ML estimates for real and hypothetical materials.

ML-r²SCAN run on amorphous Si76Mo24 oxynitride with 20% N (remark: a learned potential made the glass) finished: static dielectric constant = 6.62
ML-r²SCAN run on amorphous Y77Al23 oxide (remark: a learned potential made the glass) finished: static dielectric constant = 16.4
ML-r²SCAN run on amorphous Hf68Al17Si15 oxide (remark: a learned potential made the glass) finished: static dielectric constant = 14.5
ML-r²SCAN run on amorphous Si64B30Ni6 oxide (remark: a learned potential made the glass) finished: static dielectric constant = 3.81
ML-r²SCAN run on amorphous P69Si31 oxide (remark: a learned potential made the glass) finished: static dielectric constant = 4.63
ML-r²SCAN run on melt-quenched amorphous Ta₀.₆₈Zn₀.₂₁Hf₀.₁₁O₂.₁₃ (remark: a learned potential made the glass) finished: static dielectric constant = 18.4
ML-r²SCAN run on melt-quenched amorphous Al₀.₅₆Y₀.₁₉Ca₀.₁₇Ti₀.₀₈O₁.₄₅₅ (remark: a learned potential made the glass) finished: static dielectric constant = 11.9
ML-r²SCAN run on melt-quenched amorphous W₀.₇₉Si₀.₂₁O₂.₇₉ (remark: a learned potential made the glass) finished: static dielectric constant = 9.3
ML-r²SCAN run on amorphous W56Ge36Pb8 oxide (remark: a learned potential made the glass) finished: static dielectric constant = 9.0
ML-r²SCAN run on melt-quenched amorphous In₀.₇₁Si₀.₂₅Ge₀.₀₄O₁.₆₄₅ (remark: a learned potential made the glass) finished: static dielectric constant = 12.5
ML-r²SCAN run on amorphous Ta46Co43Si11 oxide (remark: a learned potential made the glass) finished: static dielectric constant = 14.2
ML-r²SCAN run on melt-quenched amorphous La₀.₆₄Bi₀.₃₆O₁.₅ (remark: a learned potential made the glass) finished: static dielectric constant = 23.4
ML-r²SCAN run on melt-quenched amorphous As₀.₀₅Sb₀.₁₂Se₀.₈₃ (remark: a learned potential made the glass) finished: static dielectric constant = 12.9
ML-r²SCAN run on amorphous Ir78Mg15Ti7 oxynitride with 72% N (remark: a learned potential made the glass) finished: static dielectric constant = 19.3
ML-r²SCAN run on melt-quenched amorphous Ta₀.₈₂Ti₀.₁Ba₀.₀₈O₂.₃₃ (remark: a learned potential made the glass) finished: static dielectric constant = 19.6
ML-r²SCAN run on melt-quenched amorphous La₀.₄₃Al₀.₄Bi₀.₁₁Pb₀.₀₆O₁.₄₇ (remark: a learned potential made the glass) finished: static dielectric constant = 18.3
ML-r²SCAN run on amorphous Mg43Ti30Al27 oxynitride with 50% N (remark: a learned potential made the glass) finished: static dielectric constant = 15.4
ML-r²SCAN run on amorphous As14Se60Zn26 (remark: a learned potential made the glass) finished: static dielectric constant = 11.9
ML-r²SCAN run on melt-quenched amorphous La₀.₆₄Si₀.₂₈Hf₀.₀₈O₁.₆₈ (remark: a learned potential made the glass) finished: static dielectric constant = 18.8
ML-r²SCAN run on melt-quenched amorphous Si₀.₅₉B₀.₃₅Ta₀.₀₆O₁.₈₅₅ (remark: a learned potential made the glass) finished: static dielectric constant = 4.06
ML-r²SCAN run on melt-quenched amorphous Ti₀.₅₂Hf₀.₃₇Mg₀.₁₁O₁.₈₉ (remark: a learned potential made the glass) finished: static dielectric constant = 23.2
ML-r²SCAN run on amorphous Si52Y41Ga7 oxide (remark: a learned potential made the glass) finished: static dielectric constant = 9.8
ML-r²SCAN run on amorphous Ta81Co19 oxide (remark: a learned potential made the glass) finished: static dielectric constant = 18.3
ML-r²SCAN run on melt-quenched amorphous Ge₀.₁₇Sb₀.₂₁Te₀.₂₉Se₀.₃₃ (remark: a learned potential made the glass) finished: static dielectric constant = 23.9
ML-r²SCAN run on melt-quenched amorphous In₀.₄₆Zr₀.₂Al₀.₁₈La₀.₁₆O₁.₆ (remark: a learned potential made the glass) finished: static dielectric constant = 17.9
ML-r²SCAN run on amorphous Te56Nb44 oxide (remark: a learned potential made the glass) finished: static dielectric constant = 26.0
ML-r²SCAN run on melt-quenched amorphous Ta₀.₅₃Sr₀.₃₈Zr₀.₀₉O₁.₈₈₅ (remark: a learned potential made the glass) finished: static dielectric constant = 15.5
ML-r²SCAN run on melt-quenched amorphous Y₀.₅₇W₀.₄₃O₂.₁₄₅ (remark: a learned potential made the glass) finished: static dielectric constant = 15.2
ML-r²SCAN run on melt-quenched amorphous Ge₀.₃₁La₀.₂₇Al₀.₂₃Zr₀.₁₉O₁.₇₅ (remark: a learned potential made the glass) finished: static dielectric constant = 15.1
ML-r²SCAN run on melt-quenched amorphous Co₀.₁₄Si₀.₂₁O₀.₃₆H₀.₂₉ (2.450 g/cc) (remark: a learned potential made the glass) finished: static dielectric constant = 7.8
ML-r²SCAN run on melt-quenched amorphous ZrTiBOxNy (Zr:Ti:B = 49:36:15, O:N = 75:25) (remark: a learned potential made the glass) finished: static dielectric constant = 25.5
ML-r²SCAN run on melt-quenched amorphous Hf₀.₅Si₀.₄₃Ta₀.₀₇O₂.₀₃₅ (remark: a learned potential made the glass) finished: static dielectric constant = 10.2